# Values estimated by a neural network for materials that may not exist

[ML-r²SCAN] Y2CoMo3Si4 (space group P42/nnm): shear modulus = 92 GPa
[ML-r²SCAN] Y2VPt3 (space group P6_3/mmc, #194): shear modulus = 65 GPa
[ML-r²SCAN] Na2TiS3 (space group C2/c, #15): shear modulus = 22.5 GPa
[ML-r²SCAN] TiAu3 (space group I-42d, #122): shear modulus = 46.6 GPa